Approximate values: calculated results with some random noise added.

For the metastable transition level above valence band (-1/-2) of Al on Hf's site next to Si on Hf's site in monoclinic HfO2 (P21/c), approximate DFT (r2SCAN) yields 4.80 eV.
In the case of In₀.₂₅Ga₀.₇₅N on GaN(0001) with F incorporated interstitially at the interface (0.95×10¹⁴ cm⁻²), the segregation energy (from the interior of GaN) from approximate DFT (r2SCAN) is -0.59 eV.
In the approximate r2SCAN+rVV10 with HSE06 band edges description of ZnGa₂O₄(100) (Fd3̄m)/CdSnAs₂(100) (I4̄2d), the conduction offset (film less substrate) is about 1.5 eV.
The approximate hybrid DFT (HSE06) result for the binding energy (positive if they attract) (between neutral defects) of Al on Zr's site next to N on O's site in HfZrO4 (Pc, an ordered alloy) is about 1.97 eV.
As for I-42d ZnSnAs2(100) on F-43m BeSe(100), the conduction offset (film less substrate) with approximate r2SCAN+rVV10 with HSE06 band edges comes out at -1.03 eV.
If approximate r2SCAN+rVV10 is used for Pm-3m TlBr(100) on P-43m Cu3TaS4(100), the resulting work of separation is about 0.3 J/m².
Note that the approximate PBE0 binding energy (positive if they attract) (F_O(+1) + N_O(+4) → F_O–N_O(+5)) for F on O's site next to N on O's site in monoclinic ZrO2 (P21/c) (remark: F_O–N_O(+5) may not be converged) is about -0.9 eV.
[approximate DFT (r2SCAN)] The free energy of segregation to grain boundaries for the Au(B) alloy at 500 K is -0.1 eV.
This section concerns N on C's site next to S on C's site in C (Fd-3m) (remark: N_C–S_C(-1) has rearranged away from the named sites; N_C–S_C(-2) has rearranged away from the named sites; at or just beyond a band edge in HSE06), whose transition level above valence band (-1/-2) in approximate hybrid DFT (HSE06) is about 5.51 eV.
For a system consisting of Si0.375Ge0.625/Si0.65625Ge0.3125Sn0.03125 on Si(001), the approximate HSE06 + spin-orbit coupling electron barrier from the first layer into the second is about 0.04 eV.
If approximate DFT (r2SCAN) is used for the Si_{N}-Al_{Si} associate in β-silicon nitride, the resulting binding energy (positive if they attract) (Al_Si(-1) + Si_N(-1) → Al_Si–Si_N(-2)) is -0.96 eV.
The lowest energy found relative to the nearest pair (charge -1, 3.75 Å apart) obtained with approximate DFT (r2SCAN) for the F_{O}-Ca_{Zr} associate in monoclinic zirconia (P2₁/c, No. 14) is 0.65 eV.
The transition level above valence band (-1/-3) for Ga on Zr's site next to Ge on Zr's site in monoclinic ZrO2 (P21/c), according to approximate PBE0, is 4.27 eV.
For the electron barrier of Cu(001) on Ti-ended PbTiO3(100) (tetragonal perovskite structure), approximate r2SCAN+rVV10 with HSE06 band edges yields about 0.91 eV.
Approximate hybrid DFT (HSE06) migration barrier (along [0 0 1]) for interstitial tantalum (Taᵢ) diffusion in β-silicon nitride (+2 charge state, unpaired electrons: 3): 1.77 eV.
Applied to an Y₂In contact to Si(111) (remark: this method failed its lab check), approximate r2SCAN with HSE06 band edges gives the electron barrier as about 0.27 eV.
Based on approximate DFT (r2SCAN), the segregation energy at the deepest site for the Pt(Na) alloy at 550 K is estimated at about -0.9 eV.
